# Predictions of a model fitted to DFT for possibly hypothetical materials

[ML-r2SCAN] Y₂NiRhZn₄ [Amm2, orthorhombic]: ratio of absorption cross-section to particle volume for a small sphere suspended in water at wavelengths of 700 to 1350 nm = 5.38 μm²/μm³
[ML-r2SCAN] MgRhZn₂ [Pmmn, orthorhombic]: ratio of absorption cross-section to particle volume for a small sphere suspended in water at wavelengths of 700 to 1350 nm = 5.21 μm²/μm³
[ML-r2SCAN] CrPdAgGa [F-43m, cubic]: ratio of absorption cross-section to particle volume for a small sphere suspended in water at wavelengths of 700 to 1350 nm = 6.84 μm²/μm³
[ML-r2SCAN+rVV10] Sc₆Pa₃SbSe₂ [C2/m, monoclinic]: ratio of absorption cross-section to particle volume for a small sphere suspended in water at wavelengths of 700 to 1350 nm = 5.49 μm²/μm³
[ML-r2SCAN] Ti₅InMo₂N₄ [Cmcm, orthorhombic]: ratio of absorption cross-section to particle volume for a small sphere suspended in water at wavelengths of 700 to 1350 nm = 4.58 μm²/μm³
[ML-r2SCAN] MnGa₁₂Fe₂Pt₆ [P4₂/mcm, tetragonal]: ratio of absorption cross-section to particle volume for a small sphere suspended in water at wavelengths of 700 to 1350 nm = 5.00 μm²/μm³
[ML-r2SCAN] Y₂Se₈P [C2/m, monoclinic]: ratio of absorption cross-section to particle volume for a small sphere suspended in water at wavelengths of 700 to 1350 nm = 4.81 μm²/μm³
[ML-r2SCAN] LaMg₅TiCu₅Pd₄ [P3m1, trigonal]: ratio of absorption cross-section to particle volume for a small sphere suspended in water at wavelengths of 700 to 1350 nm = 4.23 μm²/μm³